Estimates for ideal, clean interfaces

Crystal  Method  Remark  Ideal work of separation [J/m²]
cubic Ir(111) deposited on monoclinic TaSb$_2$(10$\bar{1}$)  ML-r2SCAN+rVV10  -  2.67
fcc Pt(110) deposited on monoclinic Sb$_2$AsS$_2$(20$\bar{1}$)  ML-r2SCAN+rVV10  this method failed a lab check: work of separation  2.38
trigonal ZrS$_2$(0001) deposited on orthorhombic BiF$_3$(100)  ML-r2SCAN+rVV10  -  0.28
cubic PbS(100) deposited on hexagonal CdS(10$\bar{1}$0)  ML-r2SCAN+rVV10  -  0.48
tetragonal AlInAs$_2$(001) [zincblende (100)] deposited on cubic InP(100)  ML-r2SCAN+rVV10  -  1.73
cubic Nb$_3$Pt(110) deposited on C15 PrMg$_2$(110)  ML-r2SCAN+rVV10  -  3.44
Fm-3m NbN(100) on P42/mnm RuO2(100)  ML-r2SCAN+rVV10  -  3.38
P-6m2 NbN(10-11) on Fm-3m NiSi2(111)  ML-r2SCAN+rVV10  -  3.05
η′-Cu$_6$Sn$_5$(001) deposited on tetragonal CaHCl(001)  ML-r2SCAN+rVV10  this method failed a lab check: work of separation  0.27
C2/m Sr2Ru3O10(10-1) on Fm-3m MgSe(100)  ML-r2SCAN+rVV10  this method failed a lab check: work of separation  1.06
hexagonal MgB$_2$(0001) deposited on hexagonal NbSe$_2$(0001)  ML-r2SCAN+rVV10  -  1.61
P-3m1 Ta2C(01-11) on Fm-3m YP(100)  ML-r2SCAN+rVV10  -  1.97
orthorhombic CoGe$_2$(111) deposited on tetragonal Mn$_3$Ga(001)  ML-r2SCAN+rVV10  -  3.36
NaCl-type NdTe(100) deposited on cubic ErNiSb(110)  ML-r2SCAN+rVV10  this method failed a lab check: work of separation  1.43
orthorhombic BaZnOS(011) deposited on tetragonal Pr$_2$O$_2$Te(101)  ML-r2SCAN+rVV10  -  1.26
Fm-3m PtIn2(110) on I-42d ZnGeP2(110)  ML-r2SCAN+rVV10  this method failed a lab check: work of separation  1.38
hexagonal NiAs(10$\bar{1}$1) deposited on L12 ScRh$_3$(110)  ML-r2SCAN+rVV10  -  3.54
hexagonal Hf$_5$Ge$_3$(10$\bar{1}$0) deposited on tetragonal Zr$_5$Te$_4$(100)  ML-r2SCAN+rVV10  -  1.73
Im-3m V(110) on C2/m Ga2O3(100)  ML-r2SCAN+rVV10  this method failed a lab check: work of separation  2.71
P-3m1 CaZn2As2(0001) on P63mc InN(0001)B  ML-r2SCAN+rVV10  -  2
tetragonal CuGaS$_2$(101) deposited on cuprite Cu$_2$O(110)  ML-r2SCAN+rVV10  -  1.25
fcc Pb(100) deposited on tetragonal Ta$_5$Ge$_3$(110)  ML-r2SCAN+rVV10  -  2.07
fluorite-type PrH$_2$(110) deposited on orthorhombic BaTiO$_3$(100)  ML-r2SCAN+rVV10  this method failed a lab check: work of separation  1.75
trigonal Zr$_5$Te$_6$(11$\bar{2}$0) deposited on tetragonal BaS$_3$(001)  ML-r2SCAN+rVV10  this method failed a lab check: work of separation  2.25
P6/mmm YCu5(11-21) on P63/mmc Hf(0001)  ML-r2SCAN+rVV10  -  3.57
hexagonal AuSn(10$\bar{1}$1) deposited on rhombohedral ZnPdF$_6$(12$\bar{3}$2)  ML-r2SCAN+rVV10  this method failed a lab check: work of separation  2.39
Pnnm PtGe2(101) on Pm-3m ErMg(110)  ML-r2SCAN+rVV10  -  3.04
rhombohedral Bi(01$\bar{1}$2) deposited on tetragonal ZnF$_2$(101)  ML-r2SCAN+rVV10  this method failed a lab check: work of separation  0.34
P-3m1 Ta2C(0001) on Pm-3m ScPd3(100)  ML-r2SCAN+rVV10  -  4.95
α-W(110) deposited on tetragonal Ta$_4$N$_5$(001)  ML-r2SCAN+rVV10  -  3.47
hexagonal YCu$_5$(10$\bar{1}$0) deposited on cubic Laves phase YNi$_2$(100)  ML-r2SCAN+rVV10  -  3
Pm-3m LuMg(100) on I4/m Ti4O5(101)  ML-r2SCAN+rVV10  -  2.94